All values below are estimates from a machine-learned model of what the named method would give, not calculations or measurements. Some random noise has been added.

For C-ended WC(0001) (tungsten carbide structure) coated with Au(001), with H at 6.8 atoms per nm² at the boundary (remark: not checked against measurements), ML-r2SCAN gives the interfacial work of separation as 1.17 J/m2.
With exchange and correlation described by ML-HSE06, the complex binding energy (sum of the two neutral formation energies minus that of the neutral pair) for the defect formed when a vacancy on the O sublattice captures an interstitial Ta atom in Y2O3 is about 1.60 eV.
Checked the ML-r2SCAN+rVV10 relaxed work of adhesion for the interface between Cr(110) and FeB-type TiB(210) containing Cl at 5.1 atoms per nm² (remark: this method has passed no lab check, and failed one on pairs that react) and got about 1.2 J/m2.
With exchange and correlation described by ML-r2SCAN, the dopant segregation energy (best interface site relative to the semiconductor interior, negative if the interface is preferred) for one Ga atom in place of a host Si atom located at the Si(111)/PtGe boundary (remark: an idealized interface) is -0.9 eV.
ML-r2SCAN segregation energy (best interface site versus semiconductor bulk, negative values favour pile-up) for the amorphous Zn0.7Zr0.3O1.3/Si(001) interface with one Cu atom in an interstitial position (remark: an idealized interface; a learned potential made the glass): -1.0 eV.
Turning to amorphous Hf0.5Zr0.5O1.45N0.36 on Si(001) with the Ti_i defect at the interface (remark: an idealized interface; a learned potential made the glass), the ML-r2SCAN segregation energy (negative when the best interface site is more stable than a site inside the semiconductor) amounts to -2.7 eV.
At the ML-r2SCAN level, the work of adhesion (energy per area to part the interface into relaxed surfaces, leaving the impurity where the energy is lower) for the Ca(111)/B-ended CuAl2-type W2B(001) interface with H at a coverage of 1.67 ML (remark: not checked against measurements) is 1.03 J/m².
[ML-HSE06] The binding energy (separated minus paired, all defects neutral) for a complex of Al occupying one Ca site and the Mo-on-Ca substitution at nearest-neighbour separation in CaF2 (Fm-3m) is about 0.7 eV.
If ML-HSE06 is used for the C_N substitutional defect as a nearest neighbour of Cl at a site normally held by N in wurtzite AlN (remark: all defects neutral), the resulting defect-pair binding energy is 4.8 eV.
The ML-HSE06 data give the capture energy (drop in energy on adding one neutral interstitial to the neutral cluster) for a monovacancy with three C substituted in its first shell in germanium with a single Al interstitial attached as 6.0 eV.
